CaCoIrP$_2$ (space group #119); ML-DFT (r2SCAN); widest phonon gap: 47 cm-1
Co$_6$Ga$_5$Ge (space group #65), (110) surface; ML-DFT (r2SCAN); tensile surface stress averaged over directions: 3.09 N/m
AlGa$_2$CuIr$_4$ (space group #187); ML-DFT (r2SCAN); longitudinal sound speed: 4.93 km/s
Ca$_2$SrSi$_6$ (space group #191); ML-DFT (r2SCAN); longitudinal sound speed: 5.58 km/s